Values estimated by a neural network for materials that may not exist.

Na4Ta3NbO12 [R3], Na migration by the vacancy mechanism, charge: 1, path: the easiest | ML-HSE06 on a learned potential's paths | migration barrier 1.14 eV
BaC₂O₂N₂ [No. 167], N hopping between interstitial positions, ion charge: 2, path: the easiest | ML-r2SCAN on a learned potential's paths | migration barrier 0.62 eV
Mg3Ga [Pmmn], Mg migration by the vacancy mechanism, path: the easiest | ML-r2SCAN on a learned potential's paths | migration barrier 0.36 eV
ZnS [P63mc], Zn migration by the vacancy mechanism, charge: 2, path: the easiest | ML-HSE06 on a learned potential's paths | migration barrier 1.21 eV
Zn₄TeS₃ [No. 160], V(Zn) migration, ion charge: 2, path: the easiest | ML-r2SCAN+rVV10 on a learned potential's paths | migration barrier 1.04 eV
Sc₄GaTe [No. 129], V(Te) migration, path: the easiest | ML-r2SCAN on a learned potential's paths | migration barrier 1.99 eV
Na₆BaSn₂O₆ [No. 148], Ba hopping between interstitial positions, ion charge: 2, path: the easiest | ML-r2SCAN on a learned potential's paths | migration barrier 0.79 eV
NiPdS₃ [No. 2], S hopping between interstitial positions, path: the easiest | ML-r2SCAN+rVV10 on a learned potential's paths | migration barrier 0.59 eV